Task: estimate the ML-RPBE result for the (001) HfTl₂Ag₅MoO₁₀ surface [Pmma].
Answer: RPBE adsorption energy of S 0.67 eV

Task: estimate the ML-RPBE result for the (010) surface of Rh2GeAs [P21/c].
Answer: OH adsorption energy (RPBE) 0.12 eV

Task: estimate the ML model of the study of adsorption in HSE06+D4 (starting from r2SCAN's structures) result for the (20-21) Hf₂Co₃Ga surface [P6₃/mmc].
Answer: oxygen adsorption energy E_ads at the HSE06-D4 level -2.44 eV

Q: What does an ML model of the study of adsorption in HSE06+D4 (starting from r2SCAN's structures) give for the (110) HfV₃Ga₂ surface [Fmm2]?
A: The hydrogen adsorption energy E_ads at the HSE06-D4 level is -1.21 eV.

Task: estimate the ML model of the study of adsorption in HSE06 (starting from r2SCAN's structures) result for the (101) ScSb₂ surface [Pnma].
Answer: HSE06 adsorption energy of S -1.27 eV

Task: estimate the ML model of the study of adsorption in HSE06+D4 (starting from r2SCAN's structures) result for the (01-13) Nb₄Sn₂C₃ surface [P-3m1].
Answer: ΔE_ads(OH) at the HSE06-D4 level -1.07 eV

Task: estimate the ML-r2SCAN result for the (0001) surface of InGa10GeN4O4 [P3m1].
Answer: r²SCAN ΔE_ads(H) -0.41 eV

Task: estimate the ML model of the study of adsorption in HSE06 (starting from r2SCAN's structures) result for the (001) Al₃Nb₂N₆ surface [I4/mmm].
Answer: HSE06 adsorption energy of Cl -1.39 eV